{"formula": "BaHfNb2O8", "sg": "C2/m", "case": "point defect v(Nb) (q = 0), Nb-rich limit", "xc": "ML-r2SCAN meta-GGA", "energy of formation [eV]": 13.68}
{"formula": "Zr6NbBi2", "sg": "P-62m", "case": "neutral Nb vacancy, Nb-rich", "xc": "ML-r2SCAN meta-GGA", "energy of formation [eV]": 1.37}
{"formula": "HfTaN2", "sg": "P63/mmc", "case": "neutral N vacancy, N-rich", "xc": "ML-r2SCAN meta-GGA", "energy of formation [eV]": 2.06}
{"formula": "NaAgZrS3", "sg": "P21/m", "case": "neutral S vacancy, S-rich", "xc": "ML-r²SCAN+rVV10", "energy of formation [eV]": 1.75}
{"formula": "In4MgRh5", "sg": "C2/m", "case": "point defect v(In) (q = 0), In-rich limit", "xc": "ML-r2SCAN meta-GGA", "energy of formation [eV]": 2.44}
{"formula": "CdCuMn2O6", "sg": "C2/m", "case": "point defect v(O) (q = 0), O-rich limit", "xc": "ML-r²SCAN+U", "energy of formation [eV]": 2.84}
{"formula": "AuClLi4", "sg": "P2/m", "case": "point defect v(Cl) (q = 0), Cl-rich limit", "xc": "ML-r²SCAN+rVV10", "energy of formation [eV]": 4.17}
{"formula": "Hf2CuN", "sg": "Cmcm", "case": "neutral N vacancy, N-rich", "xc": "ML-r2SCAN meta-GGA", "energy of formation [eV]": 4.14}